Calculated results with some random noise added

{"formula": "ferroelectric orthorhombic hafnium(IV) oxide", "case": "Al-vacancy pair (Al_Hf–V_O)", "xc": "approximate HSE06", "association energy for (Al_Hf-V_O)^+2 formed from Al_Hf^0 + V_O^+2 (isolated defects minus complex) [eV]": 0.78}